These calculated values have been blurred a little, so none is exact

At the approximate HSE level, the (H$_{i}$ + H$_{i}$) complex in baddeleyite-type HfO$_2$ shows a complex binding energy ((H$_{i}$–H$_{i}$) (q = +2) formed from H$_{i}$ (q = +1) + H$_{i}$ (q = +1), isolated defects minus complex) of -0.28 eV.